Q: What does ML-r2SCAN+rVV10 with HSE06 band edges give for S at an interstitial site (S<sub>i</sub>) in Ga2 Te4 Zn1 in I-4 (in the growth that favours it most) (remark: further charges may be stable)?
A: The defect formation energy E^f for a mid-gap Fermi level is 1.8 eV.

Task: estimate the ML-r2SCAN+rVV10 result for Ni3 Ru1 Sb3 in P2<sub>1</sub>.
Answer: shear modulus 58 GPa

Task: estimate the ML-r²SCAN result for Cs3 N4 Zr1 in Pm-3m.
Answer: formation enthalpy -0.3 eV per atom

Task: estimate the ML-r²SCAN result for the (101) Al2 Ca2 O5 surface in C2.
Answer: surface energy σ 1.3 J m⁻²

Task: estimate the ML-DD-RSH-CAM result for VYO4 in I-4.
Answer: estimated band-gap energy 6.6 eV

Task: estimate the ML-HSE06+SOC result for Zn<sub>0.375</sub>Mg<sub>0.625</sub>Se<sub>0.625</sub>Te<sub>0.375</sub>/In<sub>0.75</sub>Ga<sub>0.25</sub>As<sub>0.625</sub>P<sub>0.375</sub>, strained to In<sub>0.375</sub>Al<sub>0.625</sub>As (001) (remark: this method failed a lab check).
Answer: hole barrier from the first layer into the second layer -0.6 eV

Q: What does ML-r²SCAN give for V in the Rh matrix (T = 650 K)?
A: The intergranular segregation free energy is -0.1 eV.

Task: estimate the ML-r²SCAN result for Co1 Fe4 Sn1 in P4/mmm.
Answer: shear modulus 59 GPa

Q: What does ML-r2SCAN+U+rVV10 give for CuNpBr6 in C2?
A: The effective hole mass is 5 mₑ.

Task: estimate the ML-r²SCAN result for the (11-20) O9 P3 Rb1 Zn1 surface in R32.
Answer: surface energy σ 0.6 J m⁻²

Q: What does ML-r2SCAN+rVV10 give for Bi1 O7 S9 Ta1 Zr6 in P3?
A: The estimated band-gap energy is 1.5 eV.

Task: estimate the ML-HSE06+SOC result for InAs<sub>0.5625</sub>P<sub>0.4375</sub>/In<sub>0.5625</sub>Ga<sub>0.4375</sub>As, strained to GaSb (001) (remark: this method failed a lab check).
Answer: hole barrier from the first layer into the second layer -0.2 eV

Task: estimate the ML-r²SCAN result for the interchange of one Ta atom and one Rh atom in Ge1 Rh1 Ta1 in P-6m2 (charge: 0).
Answer: energy cost of swapping two nearby atoms 1.8 eV

Q: What does ML-r²SCAN give for a-Al<sub>2</sub>O<sub>3</sub> with a PbNi metal gate (remark: a learned potential made the glass)?
A: The unrelaxed interfacial separation energy per unit area is 0.2 J m⁻².

Q: What does ML-r²SCAN give for Ag2 S4 Ti1 Zn1 in I-4 (remark: without LO-TO splitting)?
A: The highest-frequency Γ mode without LO–TO splitting is 399 cm⁻¹.

Q: What does ML-r²SCAN give for amorphous Ni77B23 (remark: a learned potential made the glass; the modulus is about 15% above a fully relaxed glass's)?
A: The modulus of elasticity in tension is 136 GPa.

Task: estimate the ML-r2SCAN+rVV10 result for Bi1 Li3 Pt2 Rb1 Te3 in P2<sub>1</sub>/c.
Answer: formation enthalpy -0.8 eV per atom

Q: What does ML-r2SCAN on a learned potential's paths give for Zr migration by the interstitial mechanism in Zr3SiC2 in P63/mmc (path: the easiest)?
A: The E<sub>m</sub> is 1.4 eV.

Q: What does ML-HSE give for Rb3BiCl6 in P21/c?
A: The estimated band-gap energy is 5.0 eV.

Q: What does ML-r²SCAN give for the (100) Ce4 N5 Nd15 Pt12 S3 surface in C2/m?
A: The WF is 3.0 eV.

Task: estimate the ML-r²SCAN result for Ca2 Sb2 Zn1 in Pnma (remark: without LO-TO splitting).
Answer: highest-frequency Γ mode without LO–TO splitting 236 cm⁻¹

Task: estimate the ML-r2SCAN+rVV10 result for the (010) Po3 Y1 surface in Cmcm.
Answer: surface energy σ 0.2 J m⁻²

Task: estimate the ML-r²SCAN result for In1 Nb3 S6 in P6<sub>3</sub>22.
Answer: formation enthalpy -1.2 eV per atom

Q: What does ML-r2SCAN+U give for Ca5CrFe2O9 in R-3c (remark: without LO-TO splitting)?
A: The highest-frequency Γ mode without LO–TO splitting is 685 cm⁻¹.

Q: What does ML-r2SCAN+rVV10 give for the V(110)/monolayer WSSe (Se side down) contact?
A: The unrelaxed separation energy per unit area is 1.5 J m⁻².

Q: What does ML-r2SCAN+rVV10 give for monolayer MoSSe (S side down) on ZrSiTe?
A: The unrelaxed separation energy per unit area is 0.3 J m⁻².

Task: estimate the ML-r²SCAN result for Ru in dilute solid solution in W in Pm-3n.
Answer: dissolution energy from the elemental solute 0.1 eV

Q: What does ML-r²SCAN give for Zn2CdS3 in Cc?
A: The r2SCAN electronic dielectric constant is 5.5.

Q: What does ML-r²SCAN give for Cu8SPd4 in I422?
A: The formation enthalpy is -0.1 eV per atom.

Task: estimate the ML-r2SCAN+rVV10 on a learned potential's paths result for Na diffusing interstitially in Bi3 K4 Na2 Sn3 in Pmm2 (path: the easiest).
Answer: E<sub>m</sub> 0.2 eV

Task: estimate the ML-HSE result for the (112) O4 Ta1 Y1 surface in I4<sub>1</sub>/a (from the bulk band edges).
Answer: VBM depth below vacuum 8.6 eV

Q: What does ML-r2SCAN+rVV10 with HSE06 band edges give for the CuZn(110)–MgO(110) interface?
A: The E<sub>c</sub> − E<sub>F</sub> at the interface is 3.0 eV.